Surrogate-model predictions

With estimated HSE06, we obtain for the Mg_Hf-O_i pair in Hf0.5Zr0.5O2 in hafnia's polar orthorhombic form, with Hf and Zr in alternate (001) planes a stabilization energy of the pair in Mg_Hf(-1) + O_i(+2) → Mg_Hf–O_i(+1) of 1.67 eV.